Calculated results with some random noise added

We ran approximate HSE06 hybrid DFT on tantalum replacing hafnium (TaHf) in monoclinic HfO2 in P21/c, monoclinic and found that its charge-state transition level (0/-1) under the CBM is 0.53 eV.
When La on Al's site next to Mg on Al's site in α-Al2O3 in R-3c is calculated with approximate HSE06 hybrid DFT, the charge-state transition level (0/-1) under the CBM is 6.68 eV.
When an aluminum–magnesium defect pair (AlSi–MgSi) in quartz (SiO2) in P3221, trigonal is calculated with approximate HSE06 hybrid DFT (remark: the host may rearrange around Al_Si–Mg_Si(+2); the host may rearrange around Al_Si–Mg_Si(+1)), the charge-state transition level (+2/+1) under the CBM is 8.23 eV.
We ran approximate HSE06 hybrid DFT on gold on a lattice site (AuSi) in diamond cubic Si in Fd-3m, cubic and found that its charge-state transition level (0/-1) under the CBM is 0.13 eV.